These calculated values have been blurred a little, so none is exact

Within approximate DFT-HSE06, the titanium–magnesium complex (Ti_Hf–Mg_Hf) in ordered Hf₀.₅Zr₀.₅O₂ in No. 7 (alloy with ordered site occupancy) is found to have a (3-/4-) level relative to the valence band maximum of 5.39 eV.
Within approximate DFT-HSE06, the vacancy–hafnium complex (V_Al–Hf_Al) in sapphire (Al₂O₃) is found to have a (0/-) level relative to the valence band maximum of 1.37 eV.